# Approximate values from a learned model for known or invented materials (not simulated directly)

Q: What does ML-r2SCAN+rVV10 give for the TiN(001)/PtCoO2(11−20) interface (remark: this method failed a lab check)?
A: The separation work is 2.42 J m⁻².

Q: What does ML-r2SCAN+rVV10 with HSE06 band edges give for a C15 LuIr2(111) contact on Ga7S10(01-12) (R32) (remark: this method failed a lab check)?
A: The n-type Schottky barrier height is 1.23 eV.

Q: What does ML-DFT (r2SCAN) give for P dissolved in Ru at 400 K?
A: The free energy change per solute atom on segregation from the bulk to grain boundaries is -1.43 eV.

Q: What does ML-r2SCAN+rVV10 with HSE06 band edges give for pyrochlore Ca2Ta2O7(100) covered by rhombohedral CaPdF6(01-12)?
A: The valence band offset (film relative to the substrate) is -3.10 eV.

Q: What does ML-r2SCAN+D3 give for a-Ga25Ge27Te48 (remark: a learned potential made the glass)?
A: The formation energy is -0.12 eV atom⁻¹.

Q: What does ML-r2SCAN+rVV10 give for a-C–H (93 at.% C and 7 at.% H, 2.406 g/cc) (remark: a learned potential made the glass)?
A: The formation energy is 0.54 eV atom⁻¹.

Q: What does ML-DFT (r2SCAN) give for the (010) facet of GeAsSe [Pnna]?
A: The ionisation energy is 5.86 eV.

Task: estimate the ML model of a dielectric-dependent hybrid + SOC result for β-AlIn0.5Ga0.5O3/β-Al0.75Ga1.25O3 on β-Ga2O3(−201) (remark: this method failed a lab check).
Answer: valence band offset (first layer relative to the second layer) 0.35 eV